Estimates, from a fitted model

For each compound: ML-estimated heat of formation [eV/atom]; ML-estimated compression modulus [GPa]; ML-estimated volume per atom [Å³]
Na(CuTe)2 (space group I4/mmm) | -0.41 38.7 23
YbAs₃ (space group Pm3̄m) | -0.68 69 21
ErOs2 | -0.31 233 17.6
LaBaO₃ | -3.2 93 18.1
TaMnN₂ | -1.0 220 10.5
Li₂O₄Zn₃ | -1.9 106 10.8
Na2N29 (space group Cm) | 0.38 9.8 14.7
CsCu3S2 (space group C2/m) | -0.62 39.9 20
HfSe₂Br₁₂ | -0.65 10.0 33
Li₂PbF₆ (lithium hexafluoroplumbate) | -2.6 45.2 11.6
Rb6Ti3ICl21 | -1.9 13.9 28
Hg2IBr3 | -0.52 12.9 35
Sm₂S₂O | -3.0 94 20
SmGaS₃ (space group Pnma) | -1.7 75 21
NaICl2 | -1.1 12.4 30
LiBi3ClO2F11 | -1.9 41.4 14.6
VSi₃ (space group I4/mmm) | -0.31 151 13.2
NbI₃Cl₈ | -0.77 10.3 30
ClF | -0.50 7.7 20
K₃F₂ | -2.3 21.4 25
Yb₂Se₃S₉ | -0.73 20.1 24
WCo₈ | 0.00 208 11.4
CuHg | 0.00 92 16.2
LiTmO₂ (lithium thulium oxide) | -3.3 108 12.4